Surrogate-model predictions

- Na(100) on B₁₃C₂(0001): surrogate r2SCAN+rVV10 work per unit area to separate the interface into two free surfaces 1.64 J/m2
- Ti₃SiC₂(10-12) on Zr₃O(11-23): surrogate r2SCAN+rVV10 work per unit area to separate the interface into two free surfaces 3.67 J/m2